Calculated results with some random noise added

compound	space group	system	functional	pairing energy (> 0 is attractive) for ($\mathrm{F_{O}}$–$\mathrm{V_{O}}$)$^{-}$ from $\mathrm{F_{O}}^{0}$ + $\mathrm{V_{O}}^{-}$ [eV]
monoclinic HfO2	P21/c	F on O's site next to a vacancy of O	approximate DFT-HSE06	0.94